{"compound": "MgSc12Zn5GeRh5", "space_group": "No. 1", "method": "ML-r²SCAN", "plasma frequency ω_p [eV]": 2.37}